Estimated by a model fitted to DFT

- 4H-SiC in P63mc, Sc on C's site next to a vacancy of Si: surrogate HSE06 pair binding energy (isolated defects minus complex) for Sc_{C} (q = 0) + Vac_{Si} (q = 0) → (Sc_{C}–Vac_{Si}) (q = 0) 5.03 eV
- zincblende gallium(III) antimonide in #216, Ca on the Ga site adjacent to Sc on the Ga site: ML-predicted HSE06 pair binding energy (isolated defects minus complex) for Ca_{Ga} (q = -1) + Sc_{Ga} (q = 0) → (Ca_{Ga}–Sc_{Ga}) (q = -1) -0.03 eV
- hexagonal lanthanum sesquioxide, Cl on the O site adjacent to the H interstitial: estimated HSE06 (remark: shallow levels aren't counted) (0/-1) CTL below the CBM 0.26 eV
- monoclinic ZrO2 in P21/c, Ba on Zr's site next to N on O's site: estimated HSE06 pair binding energy (isolated defects minus complex) for Ba_{Zr} (q = -2) + N_{O} (q = -1) → (Ba_{Zr}–N_{O}) (q = -3) -0.72 eV
- w-aluminium nitride, C on the Al site adjacent to Mn on the Al site: estimated HSE06 pair binding energy (isolated defects minus complex) for C_{Al} (q = +1) + Mn_{Al} (q = +1) → (C_{Al}–Mn_{Al}) (q = +2) 0.14 eV
- h-boron nitride, C on the B site adjacent to Sr on the B site: surrogate HSE06 pair binding energy (isolated defects minus complex) for EF at the VBM 0.41 eV
- HfO2 in P21/c, N migration by the interstitial mechanism, monoclinic, charge +1: surrogate HSE06 migration barrier 2.59 eV
- beta-gallium sesquioxide, Cl on the O site adjacent to Li on the Ga site: ML-predicted HSE06 pair binding energy (isolated defects minus complex) for neutral pair from neutral constituents 4.23 eV